Rough figures, taken from calculations and perturbed at random

[approximate HSE06] HfZrO4 [Pc], F at an O site beside C on the O site, an ordered alloy: binding energy associated with C_O(+2) + F_O(+1) → C_O–F_O(+3) = 0.2 eV
[approximate HSE06] α-quartz SiO2, substitutional zirconium on the silicon sublattice next to an extra, interstitial fluorine atom (remark: Zr_Si–F_i can rearrange into a lower defect; F_i can rearrange into a lower defect): binding energy (positive if they attract) (Fermi level at the conduction band's bottom) = 0.62 eV